Compound, Symmetry, Functional, Refractive index
In2MgCaMn2F14, C2/c, ML-HSE06 hybrid DFT, 1.465
Na4As2S6, C2/m, ML-r2SCAN meta-GGA, 2.02